Calculated results with some random noise added

approximate DFT-HSE06 predicts that interstitial F next to interstitial F in wurtzite GaN (P63mc) (remark: F_i can rearrange into a lower defect) has a binding energy (positive if they attract) (F_i(-1) + F_i(0) → F_i–F_i(-1)) of 1.69 eV. approximate DFT-r2SCAN gives interstitial W (W_i) diffusion in zinc-blende GaAs (q=0) (remark: At the highest saddle the closed shell isn't the lowest electronic state; If the spin changes on the way, to 2 unpaired electrons, the barrier in r2SCAN in the smaller cell could be as low as 1.54 eV) a migration barrier (in all three dimensions) of 1.96 eV. approximate DFT-HSE06 predicts that the Cl–vacancy complex (ClC–VC) in 4H-SiC (remark: Cl_C–v_C(+1) has rearranged away from the named sites) has a transition level above valence band (+2/+1) of 1.23 eV. approximate DFT-HSE06 gives the N–Si complex (NO–SiLa) in hexagonal La2O3 (P-3m1, No. 164) (remark: the host may rearrange around N_O(+2)) a binding energy (positive if they attract) (N_O(+2) + Si_La(+1) → N_O–Si_La(+3)) of 0.43 eV.